Estimates, from a fitted model

For each compound: ML-estimated static relative permittivity; ML-estimated highest phonon frequency [meV]; ML-estimated fundamental band gap [eV]; ML-estimated average volume per atom [Å³]
CaNaO4Ta, 16.5 100 5.02 13.29
YZr2KO6, 33.2 98 5.18 13.65
GaSrB3O7, 10.2 160 6.35 9.30
Pd2CrPb2O9, 14.2 100 1.23 13.78
Bi5Fe2RbS10, 38.4 43 0.65 24.8
PbTi0.75Hf0.25O3 (P4mm), 185 97 3.72 13.22
Ta2ErCsO7, 38.1 120 4.00 15.15
Ba2TbNbCe0.0171Nd0.0009O6.036, 41.2 100 3.73 15.21